Machine-learning estimates, not calculations

crystal & method & remark & W$_{sep}$ [J m-2] \\
\hline
Ibam Ba2ZnBi2(110) on P-3m1 MgAl2C2(0001) & ML-r²SCAN+rVV10 & - & 0.56 \\
Cmcm VB(010) on P-62m SrAs(10-10) & ML-r²SCAN+rVV10 & this method failed a lab check: work of separation & 2.28 \\
Nb$_{3}$Au(100) on top of NdCd(110) & ML-r²SCAN+rVV10 & - & 2.79 \\
Ir(110) on top of PtGe$_{2}$(110) & ML-r²SCAN+rVV10 & - & 3.75 \\
PrHg(110) on top of HfMo$_{2}$(111) & ML-r²SCAN+rVV10 & - & 3.11 \\
TiW(111) [bcc (111)] on top of TiTc(111) & ML-r²SCAN+rVV10 & - & 7.94 \\
NbRu(101) on top of NiSb$_{2}$(101) & ML-r²SCAN+rVV10 & - & 2.84 \\
ZrC(110) with a Tl(0001) overlayer & ML-r²SCAN+rVV10 & this method has passed no lab check, and failed one on pairs that react & 1.83 \\
Sn(110) on top of LaP(100) & ML-r²SCAN+rVV10 & this method failed a lab check: work of separation & 1.04 \\
TaAs(103) on top of Os(10$\bar{1}$1) & ML-r²SCAN+rVV10 & - & 3.81 \\
LaCd(100) on top of Cu$_{3}$Sn(021) & ML-r²SCAN+rVV10 & - & 2.44 \\
Mo$_{5}$Ge$_{3}$(101) on top of SrAg$_{5}$(10$\bar{1}$0) & ML-r²SCAN+rVV10 & - & 2.07 \\
Pm-3m SrTiO3(100) on P-3m1 HfSe2(0001) & ML-r²SCAN+rVV10 & - & 0.45 \\
CaTiO$_{3}$(001) on top of LaAsTe(001) & ML-r²SCAN+rVV10 & - & 0.85 \\
Ba$_{4}$Sb$_{2}$O(001) on top of Gd$_{3}$BiO$_{3}$(100) & ML-r²SCAN+rVV10 & - & 0.8 \\
Fm-3m Pd(100) on I-42d AgAlS2(110) & ML-r²SCAN+rVV10 & this method failed a lab check: work of separation & 1.92 \\